# Estimates from a network trained on simulations for possibly hypothetical materials

- Rb3BiRh6Se12 in P-3: ML-r2SCAN+rVV10 distance to the next valence band 0.062 eV
- Ag2ZnPtS4 in P2/c, no. 13: ML-r2SCAN+rVV10 distance to the next valence band 0.116 eV
- Ca6N3IBr2 in P-3m1: ML-r2SCAN+rVV10 distance to the next valence band 0.000 eV
- BaSnF6 in P312, no. 149: ML-r2SCAN distance to the next valence band 0.004 eV
- KNaInF5 in C2/c: ML-r2SCAN distance to the next valence band 0.004 eV
- Fr2RbI3Br4Cl2 in Immm: ML-r2SCAN+rVV10 distance to the next valence band 0.075 eV
- SnH2F4 in Cc: ML-r2SCAN+rVV10 distance to the next valence band 0.451 eV
- MgSrPbO3 in Imm2: ML-r2SCAN distance to the next valence band 0.795 eV
- MgAs2 in I4122, no. 98: ML-r2SCAN distance to the next valence band 0.275 eV
- ScSeCl in Pmmn, no. 59: ML-r2SCAN+rVV10 distance to the next valence band 0.225 eV
- ZrFeIrAl in F-43m, no. 216: ML-r2SCAN distance to the next valence band 0.000 eV
- La3Y5O12 in P2/c, no. 13: ML-r2SCAN distance to the next valence band 0.001 eV
- AgBF4 in Cmcm, no. 63: ML-r2SCAN distance to the next valence band 0.003 eV
- Li2NbVS4 in Cmc21, no. 36: ML-r2SCAN+rVV10 distance to the next valence band 0.279 eV
- C16H40Br6Zn4O5 in I-4, no. 82: ML-r2SCAN+rVV10 distance to the next valence band 0.008 eV
- Li3GaPtO5 in Imma: ML-r2SCAN distance to the next valence band 0.227 eV